Estimates, from a fitted model

For each compound: ML-estimated refraction index; ML-estimated bandgap [eV]; ML-estimated atomic volume [Å³/atom]; ML-estimated thermal conductivity [W/mK]; ML-estimated formation enthalpy per atom [eV/atom]
hexagonal Al2 Ba3 O18 Si6 (P6/mcc) 1.64, 7.39, 13.98, 2.11, -3.35
SrZn2V2O8 1.87, 3.06, 14.16, 1.68, -2.45
Ge1 Se1 Te1 3.21, 1.06, 29.5, 1.67, -0.22
RbH2As0.9P0.1O4 1.54, 5.36, 13.94, 1.21, -1.59
tetragonal Bi1 Gd1 O4 (I4_1/amd) 2.25, 2.57, 14.14, 4.41, -2.19
RbNaMgV2O7 1.76, 3.25, 15.15, 1.87, -2.53
Cl6 Cs3 Fe1 Na1 1.63, 3.24, 30.7, 0.65, -1.96
F6 Na2 Pd1 1.53, 2.64, 12.99, 2.05, -2.23
La1 O3 Sm1 2.09, 5.15, 15.78, 2.14, -3.78
Cl9 Fe1 Pd2 Rb2 1.93, 1.63, 26.8, 1.08, -1.29
Al1 Ca6 O25 Ta7 2.04, 4.33, 12.70, 1.69, -3.29
Ca1 N2 O6 Sn1 1.72, 3.95, 13.07, 2.22, -1.23
Al2 H12 Li3 Rb3 1.76, 4.20, 12.92, 2.37, -0.34
In1 Nb1 O6 Zr1 2.22, 3.93, 12.02, 4.08, -2.91
Be2 Ge3 O10 Sr2 1.73, 5.24, 12.52, 2.86, -2.64
Rb2Cd2Te3O12 1.87, 2.89, 14.89, 1.97, -1.41
SrBr2(H2O)2 1.71, 6.02, 15.21, 1.21, -1.55
KLa(CN2)2 1.90, 4.22, 15.51, 3.22, -0.76
PbGe6Te10 4.35, 0.62, 30.7, 0.69, -0.17
N1 Na1 O1 Si1 1.71, 5.61, 11.78, 7.2, -1.97
Hf0.42Y0.58O1.9 2.00, 5.18, 12.89, 2.68, -3.88
Al1 Ba3 Cu1 O7 Sc1 1.99, 2.50, 15.16, 1.67, -3.00
Li2 O3 Pd1 2.54, 1.84, 9.02, 5.6, -1.44
H8 Li2 Mg1 O12 S2 1.49, 7.50, 9.49, 1.32, -1.64
CsSbH6 (R-3) 1.87, 3.68, 18.44, 1.51, 0.02
H4 N1 Nb1 O3 1.88, 3.86, 9.32, 1.61, -1.39
Ag1 C2 Cs1 N2 1.52, 4.38, 26.7, 1.08, 0.04
Pr3Mo3As4Br3O22 1.94, 2.88, 15.66, 1.90, -2.17
F6 Ni2 Pt1 1.66, 3.93, 11.88, 4.95, -1.94
H8 I4 N2 Pb1 2.07, 2.18, 19.73, 0.78, -0.43
ZnN2H6Cl0.25Br1.75 1.68, 4.91, 13.12, 1.29, -0.65
Al2 Fe1 S4 2.43, 1.93, 19.05, 2.80, -1.15